A fitted model's guesses for real and hypothetical materials (not simulated directly).

Task: estimate the ML-r2SCAN+rVV10 result for K2SrCeSe4 (P2/m).
Answer: distance to the next valence band 0.101 eV

Q: What does ML-DFT-r2SCAN give for As2S5 (P-1)?
A: The distance to the next valence band is 0.125 eV.

Q: What does ML-r2SCAN+rVV10 give for PbGe2Te3 (P3m1)?
A: The distance to the next valence band is 0.430 eV.

Task: estimate the ML-DFT-r2SCAN result for NaAl(SO4)2 (sodium aluminium sulfate) (C2/m).
Answer: distance to the next valence band 0.283 eV

Task: estimate the ML-DFT-r2SCAN result for Y3FeO6 (Cmc21).
Answer: distance to the next valence band 0.018 eV

Task: estimate the ML-r2SCAN+rVV10 result for BiH14C10O4 (P-1).
Answer: distance to the next valence band 0.244 eV

Q: What does ML-r2SCAN+rVV10 give for Sr3P2H4 (R-3m)?
A: The distance to the next valence band is 0.121 eV.

Task: estimate the ML-r2SCAN+rVV10 result for NaCa2AcTe4 (P2/m).
Answer: distance to the next valence band 0.004 eV

Q: What does ML-DFT-r2SCAN give for NaMgCl3 (Pnma)?
A: The distance to the next valence band is 0.001 eV.

Q: What does ML-r2SCAN+rVV10 give for C14H11NO3Se (P2_1/m)?
A: The distance to the next valence band is 0.006 eV.

Task: estimate the ML-r2SCAN+rVV10 result for AgAl5Se8 (Cmm2).
Answer: distance to the next valence band 0.013 eV

Q: What does ML-r2SCAN+rVV10 give for I3Br (Pnnm)?
A: The distance to the next valence band is 0.002 eV.